Output of a DFT surrogate for real and hypothetical materials:

Calculations on SrCoZnGe2 (I-4m2) with ML-DFT-r2SCAN yield a bulk over shear modulus of 1.44.
Calculations on Ta7Nb24InRe8 (Cmcm) with ML-DFT-r2SCAN yield a permittivity at 633 nm (ε1) of -0.5.